crystal & symmetry & system & functional & remark & result \\
\hline
FeOI & R-3m & O on the I site, defect formation energy minimized over growth conditions & ML-r²SCAN with HSE06 band edges & further charges may be stable & formation energy with Fermi level at valence band top (charge 0) 1.89 eV \\
C$_{4}$H$_{7}$S$_{7}$O$_{4}$ & P-1 & - & ML-r²SCAN+rVV10 shifted to the HSE06 gap & - & onset of direct absorption at 1 per μm 3.00 eV \\